Surrogate-model predictions for possibly hypothetical materials

Rb2Mn2Sb (space group P4/mbm) by ML-r2SCAN → daylight transmittance of a 10 nm film 52.9 %
orthorhombic YPd5P2 (space group Immm) by ML-r2SCAN → daylight transmittance of a 10 nm film 34.6 %
tetragonal Ti16Fe3Sn4Mo9 (space group I41/amd) by ML-r2SCAN → daylight transmittance of a 10 nm film 18.2 %
orthorhombic W2Fe7Ga3 (space group Immm) by ML-r2SCAN → daylight transmittance of a 10 nm film 18.5 %